README: all listed values are machine-learned estimates of what the stated method would give and should not be cited as calculations or measurements. Some random noise has been added.

With exchange and correlation described by ML-r2SCAN+rVV10, the work of separation (relaxed separated slabs minus the joined interface, per unit area, with the impurity on its preferred side) for Sn(100) on wurtzite-type GaN(10-10) with a sheet density of 5.2e14 F atoms per cm² trapped beneath the film (remark: this method failed its lab check) is about 1.59 J/m².
Our ML-r2SCAN+rVV10 estimate of the relaxed work of separation (cost per unit area of detaching the film, with the impurity on the more favourable face) for Os(0001) on PtCoO2(01-12) (delafossite structure) with 1/4 ML of S trapped beneath the film (remark: this method has passed no lab check, and failed one on pairs that react) is 0.60 J/m².
The ML-r2SCAN+rVV10 data give the relaxed work of separation (cost per unit area of detaching the film, with the impurity on the more favourable face) for an overlayer of TiN(001) on sinoite-type Si2N2O(110) with 6.3e14 F atoms per square centimetre at the buried interface (remark: this method failed its lab check) as 1.0 J/m².
For TiO2-ended SrTiO3(001) (cubic perovskite structure) coated with Au(111), with Al at a coverage of 1/2 ML at the boundary (remark: this method failed a lab check: a work of adhesion's change between two substrates), ML-r2SCAN+rVV10 gives the relaxed adhesion energy (work per area to split the interface, minimized over which surface keeps the impurity) as about 2.0 J/m².
Applied to a film of Al(001) on C40-type TaSi2(11-21) with B impurities at 6.1e14 cm⁻² at the interface (remark: not checked against measurements), ML-r2SCAN gives the relaxed separation work as 2.2 J/m2.
For reference, the ML-r2SCAN relaxed adhesion energy (work per area to split the interface, minimized over which surface keeps the impurity) for the Mo(110)/FeSi-type CoSi(110) junction incorporating 9.8 atoms/nm² of C (remark: not checked against measurements) is 2.3 J/m2.
In the ML-r2SCAN description of a film of Mg(0001) on rock salt-type ZrC(001) with 2/3 ML of H at the interface (remark: not checked against measurements), the work of adhesion (energy per area to part the interface into relaxed surfaces, leaving the impurity where the energy is lower) is 1.4 J/m2.
For the work of adhesion (energy per area to part the interface into relaxed surfaces, leaving the impurity where the energy is lower) for the Sn(100)/CaF2(111) (fluorite structure) junction incorporating 7.9 B atoms per square nanometre (remark: this method failed a lab check: a work of adhesion's change between two substrates), the ML-r2SCAN+rVV10 value is 0.4 J/m2.
As for RuAl(110) bonded to VC(001) (rock salt structure) with 13.0 Mg atoms per square nanometre in between (remark: not checked against measurements), the relaxed adhesion energy (work per area to split the interface, minimized over which surface keeps the impurity) with ML-r2SCAN comes out at 2.3 J/m2.
The ML-r2SCAN data give the impurity-modified work of separation for Ta(110)/M′-fergusonite-type YTaO4(010) with 6.5e14 atoms/cm² of C between film and substrate (remark: not checked against measurements) as 0.0 J/m².
[ML-r2SCAN] The relaxed work of separation (cost per unit area of detaching the film, with the impurity on the more favourable face) for Sn(100) bonded to Si-ended 312 MAX-type Ti3SiC2(0001) with 4.1 atoms of Cl per square nanometre in between (remark: not checked against measurements) is 0.1 J/m2.
With exchange and correlation described by ML-r2SCAN, the work of adhesion (energy per area to part the interface into relaxed surfaces, leaving the impurity where the energy is lower) for the K(110)-on-rock salt-type TaN(110) interface carrying S at 1.17 monolayer coverage (remark: not checked against measurements) is about 1.5 J/m².
What does ML-r2SCAN+rVV10 give for the relaxed film-substrate work of separation of TiSi2(010) (C54 structure) coated with In(101), with 3.7e14 atoms/cm² of Cl at the boundary (remark: this method has passed no lab check, and failed one on pairs that react)? about 1.0 J/m2.
Evaluating the relaxed work of separation for a film of Ta(110) on baddeleyite-type HfO2(-111) with N impurities at 1.3e15 cm⁻² at the interface (remark: not checked against measurements) with ML-r2SCAN gives 0.86 J/m2.
Within ML-r2SCAN+rVV10, the relaxed separation work (lower of the values for leaving the impurity on the film or on the substrate) for the Cu(111)/baddeleyite-type HfO2(-111) interface after the addition of a sheet density of 1.0e15 O atoms per cm² (remark: this method failed a lab check: a work of adhesion's change between two substrates) comes to 1.2 J/m².
The ML-r2SCAN+rVV10 number for the relaxed separation work of a film of Ta(110) on MoN(10-10) (δ-MoN structure) with S at an areal density of 9.3 nm^-2 at the interface (remark: this method has passed no lab check, and failed one on pairs that react) is 0.7 J/m2.
ML-r2SCAN puts the relaxed film-substrate work of separation for Cd(0001) in contact with tetragonal zirconia-type HfO2(001) across an interface containing 6.7 atoms of B per square nanometre (remark: not checked against measurements) at about 0.10 J/m2.
Based on ML-r2SCAN, the work of adhesion (energy per area to part the interface into relaxed surfaces, leaving the impurity where the energy is lower) for an interface holding 0.88 ML of F between Al(111) and N-ended antiperovskite-type Ti3AlN(001) (remark: not checked against measurements) is estimated at about 0.8 J/m2.
